Within ML-r²SCAN, orthorhombic CaLaON (Pbcm, No. 57) (remark: without LO-TO splitting) is found to have a highest optical phonon frequency at Γ of 522 cm-1.

Within ML-r2SCAN+U, rhombohedral Bi₂GaInO₆ (R3, No. 146) (remark: without LO-TO splitting) is found to have a highest optical phonon frequency at Γ of 633 cm-1.

Within ML-r2SCAN0, orthorhombic Ho₃GaO₄F₄ (Pnma, No. 62) (remark: without LO-TO splitting) is found to have a highest optical phonon frequency at Γ of 716 cm-1.

tetragonal Ca₃Br₄Cl₂O₁₂ (P4̄2m, No. 111) was studied in ML-r2SCAN+rVV10 (remark: without LO-TO splitting), where its highest optical phonon frequency at Γ equals 907 cm-1.

Within ML-r2SCAN+U, tetragonal Sr₂GaTaO₆ (I4/m, No. 87) (remark: without LO-TO splitting) is found to have a highest optical phonon frequency at Γ of 855 cm-1.

Within ML-PBE0, triclinic SrMgHf₇O₁₆ (P1, No. 1) (remark: without LO-TO splitting) is found to have a highest optical phonon frequency at Γ of 782 cm-1.

Within ML-r²SCAN, trigonal Ti₂Zn₄Ga₉Ni₂₄ (P3̄m1, No. 164) (remark: without LO-TO splitting) is found to have a highest optical phonon frequency at Γ of 300 cm-1.

Mn3VSe4 (Cmm2) was studied in ML-r2SCAN+rVV10 (remark: without LO-TO splitting), where its highest optical phonon frequency at Γ equals 271 cm-1.

Within ML-r2SCAN+U, orthorhombic Mn₄AsP₇O₂₅ (Pnma, No. 62) (remark: without LO-TO splitting) is found to have a highest optical phonon frequency at Γ of 1286 cm-1.

rhombohedral Be₆ZnCd₂N₆ (R3m, No. 160) was studied in ML-r²SCAN (remark: without LO-TO splitting), where its highest optical phonon frequency at Γ equals 894 cm-1.

Within ML-r²SCAN, triclinic CuCd₃InS₅ (P1, No. 1) (remark: without LO-TO splitting) is found to have a highest optical phonon frequency at Γ of 320 cm-1.

Within ML-r2SCAN+rVV10, trigonal CaMnZnP₂ (P3m1, No. 156) (remark: without LO-TO splitting) is found to have a highest optical phonon frequency at Γ of 323 cm-1.

monoclinic K₂BiInS₄ (C2/m, No. 12) was studied in ML-r²SCAN (remark: without LO-TO splitting), where its highest optical phonon frequency at Γ equals 273 cm-1.

Within ML-r2SCANh, Ca9Ti12Zn2HgS36 (Imm2) (remark: without LO-TO splitting) is found to have a highest optical phonon frequency at Γ of 432 cm-1.

Within ML-r2SCAN+U+rVV10, monoclinic PbMn₄O₈ (C2/m, No. 12) (remark: without LO-TO splitting) is found to have a highest optical phonon frequency at Γ of 646 cm-1.

triclinic La₃Y₅O₁₂ (P1, No. 1) was studied in ML-r²SCAN (remark: without LO-TO splitting), where its highest optical phonon frequency at Γ equals 566 cm-1.

Ca6Ge8SbO24 (C2) was studied in ML-r²SCAN (remark: without LO-TO splitting), where its highest optical phonon frequency at Γ equals 841 cm-1.

Within ML-r2SCAN+U, hexagonal FeCrF₅ (P6₁, No. 169) (remark: without LO-TO splitting) is found to have a highest optical phonon frequency at Γ of 627 cm-1.

monoclinic RbGaP₂ (P2₁, No. 4) was studied in ML-r2SCAN+rVV10 (remark: without LO-TO splitting), where its highest optical phonon frequency at Γ equals 425 cm-1.

Within ML-r²SCAN, rhombohedral HfSc₃AsO₈ (R3m, No. 160) (remark: without LO-TO splitting) is found to have a highest optical phonon frequency at Γ of 760 cm-1.

Within ML-r2SCAN+rVV10, Y2NiP2 (P63/mmc) (remark: without LO-TO splitting) is found to have a highest optical phonon frequency at Γ of 357 cm-1.

tetragonal RaMgO₂ (P4/nmm, No. 129) was studied in ML-r²SCAN (remark: without LO-TO splitting), where its highest optical phonon frequency at Γ equals 523 cm-1.

Within ML-r²SCAN, triclinic Zn₂SnGeP₄ (P1̄, No. 2) (remark: without LO-TO splitting) is found to have a highest optical phonon frequency at Γ of 385 cm-1.

triclinic Na₆PdGe₂S₈ (P1̄, No. 2) was studied in ML-r2SCANh (remark: without LO-TO splitting), where its highest optical phonon frequency at Γ equals 421 cm-1.